# Surrogate-model predictions for materials that may not exist

We ran ML-r2SCAN with HSE06 band edges on Li on Zn's site in Zn2Ge2AsP3 (C2) (in the growth that favours it most) (remark: further charges may be stable) and found that its formation energy with Fermi level at valence band top (charge 0) is 1.16 eV.
When tetragonal F2Ge4IrPt2Tc (I-4m2) is calculated with ML-r²SCAN, the interband ε2 (0.5 eV) is 15.2.
When AgHf2TeO8 (Cmmm) is calculated with ML-r²SCAN, the gap slope with pressure is 15 meV/GPa.
When Nb2Fe2Co13Sn7 (I-4m2) is calculated with ML-r²SCAN, the density is 9.3 g/cm³.
We ran ML-r2SCAN with HSE06 band edges on a Mn substitutional on W in rhombohedral Mg3O6W (R-3) (Δμ at the growth limit of lowest defect ΔHf) (remark: further charges may be stable) and found that its formation energy with Fermi level at valence band top (charge -1) is 4.04 eV.
We ran ML-r²SCAN on hexagonal Cu2Ni3Y (P6/mmm) and found that its spin polarisation of current is 7 %.
We ran ML-r2SCAN+rVV10 shifted to the HSE06 gap on monoclinic Cl8Cs2Rb3TlZn (P2_1) and found that its refractive index at long wavelengths is 1.67.
When W2SeSO2 (P-3m1) is calculated with ML-r2SCAN and r2SCAN+rVV10, the reflectance below the gap is 0.266.
We ran ML-r²SCAN on Ca10Ti2Al21Fe2 (R3) and found that its mean field temperature is 197 K.
We ran ML-r2SCAN with HSE06 band edges on Rh on Si's site in Si2ON2 (Cmc21) (in the growth that favours it most) (remark: further charges may be stable) and found that its formation energy with Fermi level at valence band top (charge +2) is 2.84 eV.
We ran ML-r2SCAN+U on hexagonal Cr2CsO6Os (P6_3) and found that its distance to the next conduction band of its spin is 0.04 eV.
We ran ML-r²SCAN on Zr2N2Te (P21/m) and found that its Young's modulus is 112 GPa.
We ran ML-r2SCAN shifted to the HSE06 gap on monoclinic Be3O7PaPd (P2/m) and found that its birefringence at 589 nm is 0.48.
We ran ML-r2SCAN+rVV10 on BaAg2SiSe3S (P1) and found that its highest longitudinal phonon frequency at gamma is 511 cm-1.
We ran ML-r²SCAN on a (001)-oriented tetragonal CdGeLi2Se4 surface (I-42m) and found that its tensile surface stress averaged over directions is -0.02 N/m.
When CrO(SbF6)F3 (P21/c) is calculated with ML-r2SCAN + SOC, the conduction spin splitting is 0.0 meV.